Estimates, from a fitted model

For each compound: ML-estimated elastic stiffness constant C11 [GPa]; ML-estimated hardness [GPa]; ML-estimated Debye temperature Θ_D [K]; ML-estimated total thermal conductivity [W/(m K)]; ML-estimated enthalpy of formation from the elements [eV/atom]
FeGeSe3 is 90 2.3 207 3.33 -0.39
Li0.85H0.15Cl is 44.4 0.43 367 1.74 -1.9
Tm2Zr2O7 is 318 13 513 1.88 -3.8
LuSbS4 is 71 2.4 229 1.70 -1.0
YNi2Ge2 is 199 4.3 349 23.2 -0.70
Sm4Ni0.92Co0.08Cd (F-43m) is 71 2.3 180 0.71 -0.28
Cd2Ga2PdBr12 is 23.4 1.1 132 0.81 -0.9
Nb5As is 270 7.5 348 9.7 -0.30
As0.92P0.08 is 107 2.2 247 3.59 0.01
Tl3SbSe3 (R3m) is 30.7 0.56 107 0.318 -0.35
Rb2AgSbCl6 is 40.3 0.8 170 0.460 -1.4
CrFe2Sn is 178 4.8 356 6.4 0.05
KYO2 is 206 4.0 463 6.6 -3.1
RbZnCl3 is 28.0 0.64 174 0.72 -1.8
FeCoPd is 234 2.5 353 72 -0.10
Rb2AgBiCl6 is 43.1 0.77 164 0.433 -1.5